Estimates for ideal, clean interfaces

Task: estimate the estimated r²SCAN+rVV10 result for a rhombohedral LaAlO₃(101̄4)/cubic ScNiSb(110) junction.
Answer: work of separation 1.21 J/m²

Task: estimate the estimated r²SCAN+rVV10 result for an orthorhombic Co₂Si(100)/orthorhombic CaSO₄(010) junction (remark: this method failed a lab check: work of separation).
Answer: work of separation 0.73 J/m²

Q: What does estimated r²SCAN+rVV10 give for a cubic ScF₃(110)/hexagonal InGaO₃(112̄0) junction?
A: The work of separation is 1.18 J/m².

Task: estimate the estimated r²SCAN+rVV10 result for a CaCu5-type YCo₅(101̄0)/cubic V₃Ge(110) junction.
Answer: work of separation 5.19 J/m²

Q: What does estimated r²SCAN+rVV10 give for an orthorhombic Pd₇Se₄(110)/hexagonal Cd(0001) junction?
A: The work of separation is 1.78 J/m².

Task: estimate the estimated r²SCAN+rVV10 result for a hexagonal NbN(101̄1)/cubic CdS(110) junction (remark: this method failed a lab check: work of separation).
Answer: work of separation 2.14 J/m²

Task: estimate the estimated r²SCAN+rVV10 result for a rhombohedral NdAlO₃(011̄2)/orthorhombic CaTiO₃(010) junction.
Answer: work of separation 2.25 J/m²

Q: What does estimated r²SCAN+rVV10 give for an antiperovskite Ti₃InN(100)/CsCl-type TmTl(100) junction?
A: The work of separation is 2.68 J/m².

Task: estimate the estimated r²SCAN+rVV10 result for a rhombohedral Ni₃C(101̄4)/tetragonal Ti₂N(111) junction.
Answer: work of separation 4.49 J/m²

Task: estimate the estimated r²SCAN+rVV10 result for a WC-type MoP(101̄0)/rhombohedral Ni₃C(011̄2) junction.
Answer: work of separation 3.88 J/m²

Q: What does estimated r²SCAN+rVV10 give for Pnma PtSi(100) on R-3m HgIn(01-12)?
A: The work of separation is 1.87 J/m².

Task: estimate the estimated r²SCAN+rVV10 result for an AlB2-type YSi₂(112̄0)/L12 NbRh₃(110) junction.
Answer: work of separation 4.48 J/m²

Task: estimate the estimated r²SCAN+rVV10 result for a tetragonal Bi₂OS₂(001)/tetragonal AgIn₅Se₈(001) junction.
Answer: work of separation 0.38 J/m²

Q: What does estimated r²SCAN+rVV10 give for a 2H-AgAlO₂(101̄0)/tetragonal MgSiAs₂(101) junction?
A: The work of separation is 1.06 J/m².

Q: What does estimated r²SCAN+rVV10 give for an α-V₃S(100)/L12 ThRh₃(100) junction?
A: The work of separation is 4.58 J/m².

Q: What does estimated r²SCAN+rVV10 give for an orthorhombic AlInN₂(010) [wurtzite (10-10)]/monoclinic ScAl₃N₄(010) [wurtzite (11-20)] junction?
A: The work of separation is 1.85 J/m².